Machine-learning estimates, not calculations

C (Fd-3m), vanadium (V, which isn't a vacancy) on C's site next to a vacancy of C | ML-HSE06 | pairing energy for (vanadium_C–V_C) (q = 0) from vanadium_C (q = +1) + V_C (q = -1) (isolated defects minus complex) 8.23 eV
ZB gallium arsenide, C-Cu pair (C_i–Cu_i) | estimated HSE06 | pairing energy for neutral defects (isolated defects minus complex) 1.29 eV
wurtzite aluminum nitride, Mn-vacancy pair (Mn_Al–V_Al) | ML-HSE06 | pairing energy for (Mn_Al–V_Al) (q = +2) from Mn_Al (q = +1) + V_Al (q = +1) (isolated defects minus complex) 0.38 eV
rock salt magnesium oxide, Se-vacancy pair (Se_O–V_O) | surrogate HSE06 | pairing energy for (Se_O–V_O) (q = +2) from Se_O (q = 0) + V_O (q = +2) (isolated defects minus complex) 0.8 eV
polar orthorhombic hafnium oxide (Pca21, orthorhombic), Be-Sc pair (Be_Hf–Sc_Hf) | ML-predicted HSE06 | pairing energy for EF = Ev + Eg/2 (isolated defects minus complex) -0.18 eV
diamond cubic Si (Fd-3m), Ag on Si's site next to As on Si's site | ML-estimated HSE06 | pairing energy for (Ag_Si–As_Si) (q = 0) from Ag_Si (q = -1) + As_Si (q = +1) (isolated defects minus complex) 1.06 eV
beta-gallium oxide, Hf-Cu pair (Hf_Ga–Cu_i) | estimated HSE06 | pairing energy for Fermi level at the host's own trapped hole's level (isolated defects minus complex) -0.78 eV
β-silicon nitride, Br-C pair (Br_N–C_N) | estimated HSE06 | pairing energy for (Br_N–C_N) (q = +1) from Br_N (q = +2) + C_N (q = -1) (isolated defects minus complex) 1.53 eV
wurtzite gallium nitride (P63mc, hexagonal), Ge-Na pair (Ge_Ga–Na_i) | estimated HSE06 | pairing energy for p-type limit, EF = Ev (isolated defects minus complex) -0.47 eV
zinc blende cadmium telluride (F-43m, cubic), Ag-Be pair (Ag_Cd–Be_Cd) | ML-HSE06 | pairing energy for (Ag_Cd–Be_Cd) (q = -1) from Ag_Cd (q = -1) + Be_Cd (q = 0) (isolated defects minus complex) 0.05 eV
2H-tungsten disulfide, Ga-Se pair (Ga_W–Se_S) | ML-HSE06 | pairing energy for (Ga_W–Se_S) (q = -2) from Ga_W (q = -2) + Se_S (q = 0) (isolated defects minus complex) 0 eV
alpha-quartz silica, Ag-Ge pair (Ag_Si–Ge_Si) | surrogate HSE06 | pairing energy for (Ag_Si–Ge_Si) (q = -1) from Ag_Si (q = -1) + Ge_Si (q = 0) (isolated defects minus complex) 0.29 eV
anatase TiO2 (I41/amd), Mn on Ti's site next to interstitial Ni | ML-estimated HSE06 | pairing energy for (Mn_Ti–Ni_i) (q = 0) from Mn_Ti (q = -1) + Ni_i (q = +1) (isolated defects minus complex) 0.38 eV
InGaZnO4 (P2/m), K on Zn's site next to Li on Zn's site, an ordered alloy | surrogate HSE06 | pairing energy for (K_Zn–Li_Zn) (q = -2) from K_Zn (q = -1) + Li_Zn (q = -1) (isolated defects minus complex) -0.22 eV
beta-silicon carbide, C-Sc pair (C_Si–Sc_C) | surrogate HSE06 | pairing energy for EF = Ev + Eg/2 (isolated defects minus complex) 2.47 eV
Si2N2O (Cmc21), Ba on Si's site next to a vacancy of N | ML-predicted HSE06 | pairing energy for neutral defects (isolated defects minus complex) 5.04 eV
HfZrO4 (Pc), Sc on Hf's site next to interstitial Cr, an ordered alloy | surrogate HSE06 | pairing energy for (Sc_Hf–Cr_i) (q = -1) from Sc_Hf (q = -1) + Cr_i (q = 0) (isolated defects minus complex) 0.23 eV
hexagonal lanthanum oxide (P-3m1, trigonal), C-Ni pair (C_La–Ni_i) | surrogate HSE06 | pairing energy for (C_La–Ni_i) (q = +4) from C_La (q = +1) + Ni_i (q = +3) (isolated defects minus complex) 1.07 eV
alpha-alumina, N-Sn pair (N_O–Sn_Al) | ML-HSE06 | pairing energy for (N_O–Sn_Al) (q = +1) from N_O (q = 0) + Sn_Al (q = +1) (isolated defects minus complex) 0.31 eV
zinc blende gallium antimonide, Mg-Zn pair (Mg_Ga–Zn_Ga) | ML-estimated HSE06 | pairing energy for (Mg_Ga–Zn_Ga) (q = -2) from Mg_Ga (q = -1) + Zn_Ga (q = -1) (isolated defects minus complex) -0.25 eV
m-zirconia, Fe-La pair (Fe_Zr–La_Zr) | ML-HSE06 | pairing energy for (Fe_Zr–La_Zr) (q = -3) from Fe_Zr (q = -2) + La_Zr (q = -1) (isolated defects minus complex) -0.12 eV
zinc blende indium phosphide (F-43m, cubic), F-vacancy pair (F_P–V_P) | estimated HSE06 | pairing energy for p-type limit, EF = Ev (isolated defects minus complex) -0.65 eV
zinc blende SiGe, S-Se pair (S_Si–Se_Ge), an ordered alloy | estimated HSE06 | pairing energy for (S_Si–Se_Ge) (q = +1) from S_Si (q = 0) + Se_Ge (q = +1) (isolated defects minus complex) 1.6 eV
romarchite (tin monoxide), Mg-vacancy pair (Mg_Sn–V_O) | estimated HSE06 | pairing energy for (Mg_Sn–V_O) (q = 0) from Mg_Sn (q = 0) + V_O (q = 0) (isolated defects minus complex) 0.72 eV
zinc-blende ZnS (F-43m), Mg on Zn's site next to S on Zn's site | surrogate HSE06 | pairing energy for EF = Ev + Eg/2 (isolated defects minus complex) 0.24 eV
hafnon (hafnium silicate), N-Sr pair (N_O–Sr_Hf) | estimated HSE06 | pairing energy for (N_O–Sr_Hf) (q = +3) from N_O (q = +4) + Sr_Hf (q = -1) (isolated defects minus complex) 3.68 eV
rhombohedral lanthanum aluminate (R-3c, rhombohedral), Y-Y pair (Y_Al–Y_La) | surrogate HSE06 | pairing energy for (Y_Al–Y_La) (q = +1) from Y_Al (q = +1) + Y_La (q = 0) (isolated defects minus complex) 0.2 eV
bixbyite In2O3 (Ia-3), Sc on In's site next to interstitial F | surrogate HSE06 | pairing energy for (Sc_In–F_i) (q = +1) from Sc_In (q = +1) + F_i (q = 0) (isolated defects minus complex) 0.57 eV
α-quartz GeO2 (P3121), C on Ge's site next to interstitial Cl | ML-HSE06 | pairing energy for (C_Ge–Cl_i) (q = 0) from C_Ge (q = 0) + Cl_i (q = 0) (isolated defects minus complex) 1.41 eV